Estimated by a model fitted to DFT

{"formula": "orthorhombic Zr₂Se(100) grown on TiO₂(110) (P4₂/mnm)", "xc": "surrogate r2SCAN+rVV10", "remark": "this method failed a lab check: work of separation", "work of separation [J/m²]": 1.21}
{"formula": "β′-NbRu(111) grown on tetragonal MnGa(001)", "xc": "surrogate r2SCAN+rVV10", "work of separation [J/m²]": 4.17}
{"formula": "Si-terminated La₂SiO₅(010) with a TiAl(101) overlayer", "xc": "surrogate r2SCAN+rVV10", "remark": "this method failed a lab check: a work of adhesion's change between two substrates", "work of separation [J/m²]": 1.19}
{"formula": "fcc Pd(110) grown on cubic TiW(100) [bcc (100)]", "xc": "surrogate r2SCAN+rVV10", "work of separation [J/m²]": 5.31}